Surrogate-model predictions for real and hypothetical materials:

Calculations on monolayer ZrS3 on IrO2(110) with ML-r²SCAN+rVV10 with HSE06 band edges (remark: this method failed a lab check) yield an electron barrier of 0.8 eV. With ML-r²SCAN+rVV10 with HSE06 band edges, we obtain for the Zn(101̄0)/1L SnSe contact (remark: this method failed a lab check) an electron barrier of 0.7 eV. With ML-r²SCAN+rVV10 with HSE06 band edges, we obtain for monolayer Sb2Te3 on 1T-TaSe2 (remark: this method failed a lab check) an electron barrier of 0.4 eV. Calculations on monolayer BiOCl on Cu3Au(111) with ML-r²SCAN+rVV10 with HSE06 band edges (remark: this method failed a lab check) yield an electron barrier of -0.2 eV. Calculations on monolayer MoTe2 on 1T-TaSe2 with ML-r²SCAN+rVV10 with HSE06 band edges (remark: this method failed a lab check) yield an electron barrier of 1.1 eV. With ML-r²SCAN+rVV10 with HSE06 band edges, we obtain for the V(110)/1L BiOBr contact (remark: this method failed a lab check) an electron barrier of -0.6 eV. With ML-r²SCAN+rVV10 with HSE06 band edges, we obtain for the VTe₂/1L ZrS₂ contact (remark: this method failed a lab check) an electron barrier of 0.3 eV. Calculations on the Ni(100)/1L HfS₂ contact with ML-r²SCAN+rVV10 with HSE06 band edges (remark: this method failed a lab check) yield an electron barrier of 0.4 eV. With ML-r²SCAN+rVV10 with HSE06 band edges, we obtain for the MoSi₂(110)/1L HfSe₂ contact (remark: this method failed a lab check) an electron barrier of 0.2 eV. With ML-r²SCAN+rVV10 with HSE06 band edges, we obtain for the Pt(100)/1L MoTe₂ contact (remark: this method failed a lab check) an electron barrier of 0.8 eV. Calculations on the Ni(111)/1L SnS contact with ML-r²SCAN+rVV10 with HSE06 band edges (remark: this method failed a lab check) yield an electron barrier of 0.8 eV. Calculations on the Au(100)/1L WSi₂N₄ contact with ML-r²SCAN+rVV10 with HSE06 band edges (remark: this method failed a lab check) yield an electron barrier of 1.5 eV. Calculations on monolayer SnSe2 on PtTe with ML-r²SCAN+rVV10 with HSE06 band edges (remark: this method failed a lab check) yield an electron barrier of 0.2 eV. Calculations on the Ru(101̄0)/1L Bi₂Te₃ contact with ML-r²SCAN+rVV10 with HSE06 band edges (remark: this method failed a lab check) yield an electron barrier of -0.5 eV. With ML-r²SCAN+rVV10 with HSE06 band edges, we obtain for the Td-MoTe₂/1L WS₂ contact (remark: this method failed a lab check) an electron barrier of 0.9 eV. With ML-r²SCAN+rVV10 with HSE06 band edges, we obtain for monolayer PtTe2 on Ni(100) (remark: this method failed a lab check) an electron barrier of 1.0 eV. With ML-r²SCAN+rVV10 with HSE06 band edges, we obtain for monolayer BiOCl on Tl(0001) (remark: this method failed a lab check) an electron barrier of -0.4 eV. Calculations on the Co(101̄0)/1L PtS₂ contact with ML-r²SCAN+rVV10 with HSE06 band edges (remark: this method failed a lab check) yield an electron barrier of 1.3 eV. With ML-r²SCAN+rVV10 with HSE06 band edges, we obtain for the Tl(101̄0)/1L GaS contact (remark: this method failed a lab check) an electron barrier of 0.4 eV. Calculations on the RhTe₂/1L α-In₂Se₃ (tetrahedral In down) contact with ML-r²SCAN+rVV10 with HSE06 band edges (remark: this method failed a lab check) yield an electron barrier of 1.0 eV. Calculations on the Ni(100)/1L ZrSe₃ contact with ML-r²SCAN+rVV10 with HSE06 band edges (remark: this method failed a lab check) yield an electron barrier of 0.2 eV. Calculations on the HfN(100)/1L InSe contact with ML-r²SCAN+rVV10 with HSE06 band edges (remark: this method failed a lab check) yield an electron barrier of 0.4 eV. With ML-r²SCAN+rVV10 with HSE06 band edges, we obtain for monolayer arsenene on VTe2 (remark: this method failed a lab check) an electron barrier of 1.2 eV. Calculations on the ZrN(100)/1L TiS₃ contact with ML-r²SCAN+rVV10 with HSE06 band edges (remark: this method failed a lab check) yield an electron barrier of 0.1 eV.